Within ML-r²SCAN+rVV10 with HSE06 band edges, a film of Cmc21 Si2N2O(010) on Fm-3m MgO(100) is found to have a valence offset (film less substrate) of 1.24 eV.
Cr2Ba3Se6 (#167) was studied in ML-DFT-HSE06, where its predicted band gap equals 1.50 eV.
La6ZnAl3 (Immm) was studied in ML-DFT-r2SCAN, where its formation energy equals -0.29 eV/atom.
The (100) surface of MgTi2O2(VO4)2 (P21/c) (from the bulk band edges) was studied in ML-DFT-HSE06, where its ionization energy equals 9.34 eV.
the Ti3Pt5/BP(001) interface was studied in ML-r²SCAN with HSE06 band edges (remark: this method failed a lab check), where its electron barrier equals 1.16 eV.
Sr2KAs3O9 (#3) was studied in ML-DFT-r2SCAN, where its predicted band gap equals 4.21 eV.
the SrBa3Ni4Se8O32(001) surface (#5) was studied in ML-r²SCAN+U, where its surface energy equals 0.54 J/m2.
K2As2Pt2Se3S (P21) (at 300 K) was studied in ML-DFT-r2SCAN, where its isotopically pure lattice thermal conductivity equals 0.80 W/(m K).